Q: What does ML-r²SCAN+rVV10 and r²SCAN give for Se3As2P (C2/m)?
A: The ⟨ħω_LO⟩ is 23 meV.

Q: What does ML-r2SCAN meta-GGA give for NaMg15Ir8U8O48 (P1)?
A: The maximum local magnetic moment is 1.1 μ_B.

Q: What does ML-r2SCAN meta-GGA give for Rb2Sb4O11 (C2/m)?
A: The cohesive energy with SOC is 4.1 eV per atom.

Task: estimate the ML-r2SCAN meta-GGA result for GeSi2P4 (I-42m).
Answer: ZPE 55 meV/atom

Task: estimate the ML-r²SCAN+rVV10 result for Zn(NH2)I (Pmma).
Answer: m*_h,∥c 1.7 mₑ

Q: What does ML-r²SCAN+rVV10 give for antimony (0001) bonded to B-terminated yttrium diboride (0001) (aluminium diboride type) (remark: this method failed a lab check)?
A: The contact angle (CA) is 1 °.

Task: estimate the ML-r2SCAN meta-GGA result for CaRh2F8 (P4/mcc).
Answer: specific heat c_v at 298 K 0.58 kJ/(kg K)

Q: What does ML-r²SCAN+rVV10 and r²SCAN give for K2BaCaP2 (P-62m)?
A: The square of the maximum thickness-mode electromechanical coupling factor is 0.5 %.

Q: What does ML-r²SCAN+rVV10 give for Sb (C2/m)?
A: The bare conduction-electron plasma energy E_p is 7.6 eV.

Q: What does ML-r2SCAN meta-GGA give for Y6C2PCo3 (C2/m)?
A: The Debye temperature (Θ_D) is 342 K.

Q: What does ML-r²SCAN+rVV10 give for Cs3Sc3ZrS8 (R-3m)?
A: The m*_h,∥c is 10 mₑ.

Task: estimate the ML-r²SCAN+rVV10 with HSE06 band edges result for trigonal actinium oxide (0001) covered by trigonal Ti6O (0001) (remark: this method failed a lab check).
Answer: E_F − E_v at the interface 4.2 eV

Task: estimate the ML-r2SCAN meta-GGA result for Sc4C2As (Cmcm).
Answer: Im ε_inter at ħω = 0.75 eV 9

Task: estimate the ML-r²SCAN+rVV10 shifted to the HSE06 gap result for RbHg5Br11 (C2/m).
Answer: birefringence Δn at 589 nm 0.3

Q: What does ML-r²SCAN+U give for the (111) surface of KLi2FeO3 (Pnma)?
A: The filled surface-state level above E_v is 0.44 eV.

Task: estimate the ML-r²SCAN+rVV10 result for SnNaAsSe (R3m).
Answer: F_vib(1000 K) -456 meV/atom

Task: estimate the ML-r2SCAN meta-GGA result for La2PtAu3Ge4 (P-4m2).
Answer: Im ε_inter at ħω = 0.75 eV 40

Task: estimate the ML-r2SCAN meta-GGA result for orthorhombic Cu4O(AsO4)2.
Answer: F_vib(298 K) 39 meV/atom

Task: estimate the ML-r2SCAN meta-GGA result for Mg4In6Bi2Pd3 (I-4m2).
Answer: absorption cross section per unit volume of a small sphere in water from 400 to 700 nm 14 μm²/μm³

Task: estimate the ML-r²SCAN+U result for Ca3Cu8O11 (Pmmn).
Answer: transverse contraction ratio 0.31

Task: estimate the ML-r²SCAN+U result for Ni2Nb2O7 (P21/c) (at 300 K).
Answer: four-phonon share of heat-carrying phonon scattering in per cent 4.0

Task: estimate the ML-r²SCAN+U result for CaYTiFeO6 (Pc) (300 K).
Answer: four-phonon share of heat-carrying phonon scattering in per cent 8

Task: estimate the ML-r2SCAN meta-GGA result for AgBiW2O8 (I-4) (300 K).
Answer: median group velocity v_g of the heat carriers 1.6 km s⁻¹

Task: estimate the ML-r2SCAN meta-GGA result for In12FeAl3 (P4/mmm).
Answer: real part of the dielectric function at 633 nm -34